Ba$_2$GaO$_3$ (010) surface (space group P2$_1$/c); ML-r²SCAN; ionization potential: 2.61 eV
amorphous Mg87Ca7Zr6 oxide; ML-r²SCAN (remark: a learned potential made the glass); static dielectric constant: 11.3
Sn-doped Cu at 800 K; ML-r²SCAN; free energy of segregation to grain boundaries: -0.60 eV
film of Pb(111) on N-ended ε-Fe2N-structured Ta$_2$N(0001); ML-r2SCAN+rVV10 (remark: this method failed a lab check); work of separation: 0.81 J/m²
HfSe$_2$ (space group P-3m1), Nd$_\text{Hf}$, Δμ at the growth limit of lowest defect ΔH$_f$; ML-r2SCAN+rVV10 with HSE06 band edges (remark: further charges may be stable); formation energy with Fermi level in mid gap: 1.05 eV
AlBaO$_3$ (space group R-3c); ML-r2SCAN+U (remark: without LO-TO splitting); top optical phonon: 719 cm⁻¹
interface of AlGaAs (Al fraction 0.125) with AlP, coherently strained to (001)-oriented In$_{0.375}$Ga$_{0.625}$As; ML-HSE06 + SOC (remark: this method failed a lab check); electron barrier from the first layer into the second: -0.18 eV
MgFeS$_4$·5H$_2$O (space group P-1); ML-HSE06; predicted band gap: 3.12 eV
CsBe$_4$B$_8$O$_{16}$ (space group P2$_1$/c); ML-r²SCAN; hole mass: 12.3 m_e
SrCo$_2$Cu$_2$ (space group P4/nmm); ML-r²SCAN; predicted band gap: 0.00 eV
V in W at 500 K; ML-r²SCAN; free energy of segregation to grain boundaries: -0.19 eV
interface of InGaN (In fraction 0.25) with AlGaN (Al fraction 0.0625), coherently strained to (0001)-oriented GaN; ML-HSE06 + SOC (remark: this method failed a lab check); electron barrier from the first layer into the second: 0.74 eV